Estimated by a model fitted to DFT

Within ML-predicted r2SCAN+rVV10, cubic SrTl(111) on top of MAX-phase Ti2AlN(0001) is found to have a work per unit area to separate the interface into two free surfaces of 2.6 J/m^2.